Crystal & Symmetry & Functional & Result \\
\hline
Hf$_8$Zr$_5$Ni$_4$S$_{10}$ & P$\bar{3}$1m & ML-r2SCAN+rVV10 & width of the hyperbolic frequency range 0.000 eV \\
Y$_2$Al$_4$Rh & P3m1 & ML-r2SCAN meta-GGA & avg. Im ε$_{inter}$ for λ from 800 to 2500 nm 35.4 \\
Zr2PdP & Cmcm & ML-r2SCAN meta-GGA & visible light transmittance of a 10 nm film 27.7 % \\
BaIrPr & I41md & ML-r2SCAN meta-GGA & elastic stiffness C11 61 GPa \\